# Predictions of a model fitted to DFT (not first-principles results)

ML-r²SCAN gives CuBe(SO4)2 [P2_1/c, #14] (T/K = 300) a percentage of lattice thermal conductivity from wave-like tunnelling of 12.6.